Estimates, from a fitted model

# ML-estimated highest phonon frequency ω_max [meV]; ML-estimated bulk modulus [GPa]; ML-estimated thermal conductivity k [W/mK]
K3P7, 72.2, 13.9, 1.62
Co0.94Mn0.06CN2, 246, 135, 11.0
SiCO3, 199, 17.3, 9.3
YbP4S8, 73.8, 19.2, 1.83
Li4CdN2, 79.5, 68, 4.68
GaSiTe, 54.5, 35.5, 10.8
Mg1.23Fe1.77O4, 83.2, 168, 9.2
Eu2Ni3O9, 87.1, 149, 4.65
LiNi12, 41.9, 177, 105
SrLu2Al6B10O28, 173, 181, 6.3
BaY2O4, 73.8, 119, 2.62
Rb2NaPb(CN)6 [P21/c], 253, 15.4, 1.25
MgCu2TeO6, 98.5, 113, 3.81
BaSiS3, 76.2, 30.5, 1.03